According to ML-r2SCAN+rVV10, a-Ta2O5-ZrO2-Al2O3 (40 mol% ZrO2 and 12.8 mol% Al2O3, balance Ta2O5) (remark: a learned potential made the glass) has a Young's modulus of 105 GPa.

At the ML-r2SCAN+rVV10 with HSE06 band edges level, P-3m1 Co2AlSi2(01-11) on Pnma GdScO3(110) (remark: this method failed a lab check; 4f levels left out) shows an electron barrier of 2.50 eV.

At the ML-r2SCAN+rVV10 level, a-La18Sc27Se55 (remark: a learned potential made the glass) shows a Young's modulus of 54 GPa.

According to ML-r2SCAN meta-GGA, a film of Ag3Sb on aluminum arsenide (110) has an interface energy of 0.80 J/m².

According to ML-RPBE, the (10-1) surface plane of monoclinic BBeGd2O7Y [P21] has an adsorption energy of N by RPBE of 1.91 eV.

At the ML-r2SCAN meta-GGA level, the (100) surface plane of cubic In6O13Sr4 [I-43m] shows an ionization potential of 4.65 eV.

At the ML-r2SCAN meta-GGA level, orthorhombic Ca2In10Rh3Ru [Immm] shows a plasma frequency of 3.25 eV.

At the ML-r2SCAN meta-GGA level, the (010) surface plane of orthorhombic CdNaSmTe3 [Cmcm] shows a surface energy of 0.21 J/m².